Surrogate-model predictions

At the estimated r²SCAN+rVV10 level, hexagonal NbN (10$\bar{1}$1) grown on Pt$_2$Si (101) shows a work of separation (WoS) of 3.36 J/m^2.
At the estimated r²SCAN+rVV10 level, Ta (110) bonded to WSi$_2$ (001) (remark: this method has passed no lab check, and failed one on pairs that react) shows an interfacial cleavage energy of 4.6 J/m^2.
According to estimated r²SCAN+rVV10, P-6m2 MoC(10-10) on P42/mnm TiO2(110) (remark: this method failed a lab check: work of separation) has a work of separation (WoS) of 0.89 J/m^2.
At the estimated r²SCAN+rVV10 level, Pm-3m TbMg(100) on Fm-3m MnS(100) (remark: this method failed a lab check: work of separation) shows a work of separation (WoS) of 2.14 J/m^2.
At the estimated r²SCAN+rVV10 level, AlInAs$_2$ (112) [zincblende (110)] grown on SrF$_2$ (110) shows a work of separation (WoS) of 0.9 J/m^2.
According to estimated r²SCAN+rVV10, Fm-3m Ag(111) on R-3m RbLaSe2(10-14) (remark: this method failed a lab check: work of separation) has a work of separation (WoS) of 0.63 J/m^2.
At the estimated r²SCAN+rVV10 level, ScGe (111) grown on BaWO$_4$ (101) (remark: this method failed a lab check: work of separation) shows a work of separation (WoS) of 0.72 J/m^2.
At the estimated r²SCAN+rVV10 level, Ti$_2$GaC (0001) grown on NiS (02$\bar{2}$1) shows a work of separation (WoS) of 4.49 J/m^2.
At the estimated r²SCAN+rVV10 level, Cs$_2$SnCl$_6$ (111) grown on CaMg$_2$N$_2$ (0001) shows a work of separation (WoS) of 0.55 J/m^2.
At the estimated r²SCAN+rVV10 level, I4/mcm Zr2Ni(110) on F-43m CdTe(111)B (remark: this method failed a lab check: work of separation) shows a work of separation (WoS) of 2.33 J/m^2.
At the estimated r²SCAN+rVV10 level, SbI$_3$ (0001) grown on RbSmS$_2$ (0001) shows a work of separation (WoS) of 0.25 J/m^2.
At the estimated r²SCAN+rVV10 level, K$_2$PdCl$_6$ (111) grown on TiS$_2$ (0001) shows a work of separation (WoS) of 0.25 J/m^2.